These calculated values have been blurred a little, so none is exact

Task: estimate the approximate HSE06 result for C at a S site in 2H-WS2.
Answer: transition level below conduction band (-1/-2) 0.2 eV

Task: estimate the approximate HSE06 result for a fluorine atom at an interstitial site beside oxygen on the nitrogen site in wurtzite GaN (P63mc) (remark: F_i can rearrange into a lower defect).
Answer: binding energy (positive if they attract) (O_N(+1) + F_i(-1) → O_N–F_i(0)) 1.31 eV

Task: estimate the approximate HSE06 result for a nearest-neighbor pair of interstitial H and C replacing an As atom in zinc-blende BAs.
Answer: binding energy (Fermi level at the conduction band's bottom) 0.63 eV

Q: What does approximate HSE06 give for Ti on Mg's site next to interstitial H in rock-salt MgO?
A: The equilibrium binding energy at mid-gap is -0.82 eV.

Task: estimate the approximate HSE06 result for the La monovacancy directly beside an empty O lattice site in rhombohedral LaAlO3.
Answer: binding energy (positive if they attract) (between neutral defects) 7.48 eV

Q: What does approximate r2SCAN give for F_i in Au (Fm-3m) (fcc)?
A: The migration enthalpy (in all three dimensions) is 0.42 eV.

Task: estimate the approximate HSE06 result for the S_O-V_Ga pair in β-Ga2O3 (remark: S_O–v_Ga can rearrange into a lower defect).
Answer: transition level above valence band (0/-1) 3.62 eV

Q: What does approximate HSE06 give for gold in place of one silicon atom paired with antimony in place of one silicon atom in silicon?
A: The reaction energy gain for Au_Si(0) + Sb_Si(+1) → Au_Si–Sb_Si(+1) is 0.44 eV.

Q: What does approximate HSE06 give for a vacancy on the In sublattice in the first coordination shell of a single Hf atom replacing In in InGaZnO4 (P2/m) (an ordered alloy) (remark: the host may rearrange around Hf_In–v_In(+1); Hf_In–v_In can rearrange into a lower defect; the host may rearrange around v_In(0))?
A: The complex binding energy, Hf_In(+1) + v_In(0) → Hf_In–v_In(+1) is 0.36 eV.

Q: What does approximate HSE06 give for P substituting for Si beside O on the N site in beta-Si3N4?
A: The binding energy at E_F = the valence band's top is -1.34 eV.

Task: estimate the approximate HSE06 result for the V_B-H_i pair in hexagonal BN (remark: v_B can rearrange into a lower defect).
Answer: binding energy (positive if they attract) (v_B(-1) + H_i(+1) → v_B–H_i(0)) 2.86 eV

Q: What does approximate HSE06 give for the Mg_Ti-H_i pair in anatase TiO2 (I41/amd)?
A: The stabilization energy of the pair in Mg_Ti(-2) + H_i(+1) → Mg_Ti–H_i(-1) is 0.32 eV.

Q: What does approximate r2SCAN give for the +2 state of Mn_int in bixbyite Y2O3 (unpaired electrons: 5)?
A: The migration barrier (in all three dimensions) is 0.29 eV.

Q: What does approximate HSE06 give for a complex of a single F interstitial and C substituting for O at nearest-neighbour separation in m-ZrO2 (remark: C_O–F_i(+3) can rearrange into a lower defect; C_O–F_i can rearrange into a lower defect; the host may rearrange around C_O(+4); F_i can rearrange into a lower defect)?
A: The energy lowering upon pairing, C_O(+4) + F_i(-1) → C_O–F_i(+3) is 1.88 eV.

Task: estimate the approximate HSE06 result for the 1NN complex of one O atom in place of a host N atom with the Y-on-Al substitution in wurtzite AlN.
Answer: binding energy (positive if they attract) (between neutral defects) 0.69 eV

Task: estimate the approximate r2SCAN result for N_i in fcc Ir.
Answer: migration barrier (in all three dimensions) 2.27 eV